Machine-learning estimates, not calculations

tetragonal SrTiO3 in I4/mcm, P on Ti's site next to interstitial Ni by surrogate HSE06 -> binding energy of the complex (isolated defects minus complex) for neutral pair from neutral constituents 0.46 eV